These calculated values have been blurred a little, so none is exact.

The short answer is that the approximate r2SCAN E(solute at interface) − E(solute in bulk In₀.₅Al₀.₅As) for Sn incorporated on Al or In sites at the In₀.₅Al₀.₅As/InP(001) heterojunction interface (2D concentration of 1.43×10¹⁴ atoms per cm²) is about -0.01 eV.
Our approximate HSE06 estimate of the E(solute at interface) − E(solute in bulk In₀.₅Al₀.₅P) for Si in place of Al, Ga or In at the interface of In0.5Al0.5P on In0.5Ga0.5P(001) (1.55×10¹⁴ per cm²) is -0.24 eV.
Density functional theory with approximate r2SCAN puts the E(solute at interface) − E(solute in bulk GaAs) for Cd incorporated on Al or Ga sites at the Al₀.₅Ga₀.₅As/GaAs(001) heterojunction interface (2D concentration of 0.78×10¹⁴ atoms per cm²) at -0.03 eV.
According to approximate r2SCAN, the E(solute at interface) − E(solute in bulk GaAs) for substitutional S on the As site at the Al₀.₂₅Ga₀.₇₅As/GaAs(001) interface (2D concentration of 0.78×10¹⁴ atoms per cm²) equals about -0.13 eV.
Within the approximate r2SCAN approximation, the E(solute at interface) − E(solute in bulk InP) for Sc in place of Al or In at the interface of In0.5Al0.5As on InP(001) (0.72×10¹⁴ per cm²) takes the value 0.0 eV.
The approximate r2SCAN prediction for the E(solute at interface) − E(solute in bulk Si₀.₅Ge₀.₅) of the bromine interstitial defect at the interface formed by Si₀.₅Ge₀.₅ on the (111) face of silicon (2D concentration of 1.95×10¹⁴ atoms per cm²) (remark: another sort of site lies lower; the alloy is an ordered stand-in) is about 0.0 eV.
With exchange and correlation described by approximate HSE06, the interfacial segregation energy (Si bulk reference) for thallium occupying Ge or Si lattice sites at the interface of Si₀.₅Ge₀.₅ on (111)-oriented silicon (2D concentration of 1.95×10¹⁴ atoms per cm²) (remark: the alloy is an ordered stand-in) is about -0.29 eV.
The entry for Sb in place of As or P at the interface of In0.5Ga0.5P on GaAs(001) (1.56×10¹⁴ per cm²) records the approximate r2SCAN E(solute at interface) − E(solute in bulk In₀.₅Ga₀.₅P) as about -0.11 eV.
